Learned estimates of DFT results:

We ran ML-r²SCAN with HSE06's shift on amorphous Sn50In23Si18Zn9 oxide (remark: a learned potential made the glass; this method failed a lab check) and found that its estimated Tauc band gap is 2.64 eV.
When Mg2Ta3TiV6C9 (C2/c) is calculated with ML-r²SCAN, the estimated band gap is 0.00 eV.
When amorphous 62HfO2-38MgO (mol%) is calculated with ML-r²SCAN+rVV10 (remark: a learned potential made the glass), the per-atom formation energy is -3.50 eV/atom.
We ran ML-r²SCAN on As3OsRu2Ti3 (No. 38) and found that its electrical resistivity at 300 K is 208 micro-ohm cm.
When Cd4Cs8Na3Nb2S14Sb3 (No. 2) is calculated with ML-HSE06, the estimated band gap is 1.91 eV.
When amorphous 79Ga2O3-21Y2O3 (mol%) is calculated with an ML model of a learned potential, the mass density is 4.47 g/cm^3.
We ran ML-r²SCAN+rVV10 with HSE06 band edges on the Fm-3m Fe3Si (110)/F-43m InSb (110) interface (remark: this method failed a lab check) and found that its electron injection barrier is -0.36 eV.
When the neutral point defect V_Si in BaO24Si7Tm6 (No. 11) (Si-rich limit) is calculated with ML-r²SCAN, the formation enthalpy is 13.18 eV.
We ran ML-r²SCAN on dilute-limit Mg incorporation in fcc gold and found that its E_sol relative to the pure solute element is -1.63 eV.
We ran ML-r²SCAN+rVV10 on amorphous In48Zn32Co20 oxide (remark: a learned potential made the glass) and found that its per-atom formation energy is -1.72 eV/atom.
We ran ML-r²SCAN on Ba4F20Nb3 (No. 9) and found that its hole effective mass mh* is 42 mₑ.
We ran ML-r²SCAN on CoGe2Y (No. 63) and found that its direction-averaged coefficient of linear thermal expansion (CLTE) at 300 K is 10.7 ppm/K.